formula & method & remark & estimated Tauc optical gap [eV] \\
\hline
a-Ta$_{2}$O$_{5}$-TiO$_{2}$-GeO$_{2}$ (molar ratio 58.7:22.2:19) & ML-r2SCAN with HSE06's shift & a learned potential made the glass; this method failed a lab check & 4.53 \\
a-Ta$_{0.65}$Si$_{0.35}$O$_{0.33}$N$_{1.33}$ & ML-r2SCAN with HSE06's shift & a learned potential made the glass; this method failed a lab check & 3.09 \\
a-ZnO-GeO$_{2}$-WO$_{3}$-Al$_{2}$O$_{3}$ (molar ratio 56.9:26.4:15.2:1.5) & ML-r2SCAN with HSE06's shift & a learned potential made the glass; this method failed a lab check & 3.92 \\
a-Sb$_{34}$Te$_{34}$As$_{25}$Ge$_{7}$ & ML-r2SCAN with HSE06's shift & a learned potential made the glass; this method failed a lab check & 0.47 \\
a-Hf$_{0.52}$Nb$_{0.26}$Si$_{0.22}$O$_{0.98}$N$_{0.77}$ & ML-r2SCAN with HSE06's shift & a learned potential made the glass; this method failed a lab check & 3.22 \\
amorphous Mg52Si48 oxynitride with 21% N & ML-r2SCAN with HSE06's shift & a learned potential made the glass; this method failed a lab check & 5.11 \\
a-SiO$_{2}$-TeO$_{2}$-ZrO$_{2}$ (31 mol% TeO$_{2}$ and 28 mol% ZrO$_{2}$, balance SiO$_{2}$) & ML-r2SCAN with HSE06's shift & a learned potential made the glass; this method failed a lab check & 4.27 \\
a-K$_{2}$O-TeO$_{2}$-Ta$_{2}$O$_{5}$ (molar ratio 43.7:51.9:4.4) & ML-r2SCAN with HSE06's shift & a learned potential made the glass; this method failed a lab check & 3.79 \\